Estimated by a model fitted to DFT

orthorhombic TaNi₃(010)/cubic HgPo(100) stack / ML-predicted r²SCAN+rVV10 / work of separation W_sep: 3.16 J/m²